ML estimates (not first-principles results):

Sc3NiIn5 [P-62m]
functional: ML-r2SCAN
bulk modulus: 81 GPa